Machine-learning estimates, not calculations

β-Ga2O3, complex of Sn substituting for Ga and a Ni_i interstitial by surrogate HSE06 → energy released by the reaction Sn_Ga(+1) + Ni_i(+2) → Sn_Ga–Ni_i(+3) -0.97 eV
wurtzite AlN, B on Al's site next to Cl on N's site by ML-predicted HSE06 → pair binding energy (B_Al(0) + Cl_N(0) → B_Al–Cl_N(0)) 1.57 eV
zincite (zinc oxide), complex of a vanadium interstitial and a zinc monovacancy by estimated DFT-HSE06 → binding energy (positive if they attract) (between neutral defects) 6.61 eV
zinc-blende InP, F_P-S_P complex by ML-HSE06 → binding energy of the +3 complex -0.4 eV
germanium, Ag on the Ge sublattice in the first coordination shell of one Si atom in place of a host Ge atom by ML-predicted HSE06 → binding energy (positive if they attract) (between neutral defects) 0.03 eV
θ-Al2O3, O_Al-K_i complex by estimated HSE06 → binding energy (positive if they attract) (O_Al(0) + K_i(+1) → O_Al–K_i(+1)) 1.08 eV
fluorite CeO2, substitutional Si on the Ce site immediately neighbouring a single C atom replacing Ce by ML-predicted HSE06 → neutral binding energy 0.88 eV
m-HfO2, H_i-Li_i complex by ML-HSE06 → complex binding energy for total charge 0 0.6 eV
h-BN in P63/mmc, N_B-Sn_B pair by ML-HSE06 → binding energy for N_B(0) + Sn_B(0) → N_B–Sn_B(0) 1.36 eV
quartz (SiO2) in P3221, extra Li atom between lattice sites adjacent to Sc on the Si sublattice by surrogate HSE06 → binding energy, neutral complex from neutral partners 7.43 eV
monoclinic ZrO2, nearest-neighbour pair of the W-on-Zr substitution and one C atom in place of a host O atom by ML-estimated HSE06 → stabilization energy of the pair in C_O(-2) + W_Zr(+2) → C_O–W_Zr(0) 2.79 eV
bixbyite In2O3, Ni on In's site next to interstitial N by ML-predicted HSE06 → pair binding energy (Ni_In(0) + N_i(+2) → Ni_In–N_i(+2)) 1.51 eV
diamond, first-neighbour pair formed by Bi on the C sublattice and the Sc_C substitutional defect by ML-predicted HSE06 → equilibrium binding energy at the valence band's top 3.41 eV
4H-SiC, Ga_Si-Ge_C complex by surrogate HSE06 → energy gain upon Ga_Si(-1) + Ge_C(0) → Ga_Si–Ge_C(-1) -0.2 eV
bulk 2H-WSe2, O_Se-Na_i complex by surrogate HSE06 → fixed-charge binding energy (q = +1) 0.03 eV
cuprite Cu2O, interstitial N atom immediately neighbouring a single B atom replacing Cu by ML-estimated HSE06 → energy released by the reaction B_Cu(+1) + N_i(0) → B_Cu–N_i(+1) 2.09 eV
hexagonal La2O3 in P-3m1, Si on the La site paired with a Cl atom at an interstitial site by ML-estimated HSE06 → binding energy with the Fermi level at mid-gap 1 eV
Hf0.5Zr0.5O2 in hafnia's polar orthorhombic form, with Hf and Zr in alternate (001) planes, substitutional Fe on the Hf sublattice paired with a H interstitial by ML-HSE06 → charge-neutral pair binding energy 4.64 eV
zinc-blende GaAs, Sc_Ga-Cl_i complex by estimated HSE06 → stabilization energy of the pair in Sc_Ga(0) + Cl_i(-1) → Sc_Ga–Cl_i(-1) 0.42 eV
diamond cubic Si in Fd-3m, extra Cr atom between lattice sites as a nearest neighbour of the Cr interstitial by estimated HSE06 → charge-conserving binding energy for Cr_i(0) + Cr_i(+1) → Cr_i–Cr_i(+1) 0.83 eV
In0.5Ga0.5As, with In and Ga in alternate (001) planes (the real alloy is mostly random), B occupying one Ga site next to a single Ga atom replacing As by estimated HSE06 → binding energy associated with B_Ga(0) + Ga_As(-1) → B_Ga–Ga_As(-1) 0.39 eV
zinc-blende ZnS, Li_Zn-Na_Zn pair by estimated HSE06 → energy lowering upon pairing, Li_Zn(-1) + Na_Zn(-1) → Li_Zn–Na_Zn(-2) -0.46 eV
β-Si3N4, Sr_Si-V_N complex by ML-HSE06 → Fermi-level-dependent binding energy at mid-gap 4.19 eV
wurtzite GaN in P63mc, carbon in place of one gallium atom paired with sodium on the gallium site by surrogate HSE06 → pair binding energy for a Fermi level at mid-gap 1.67 eV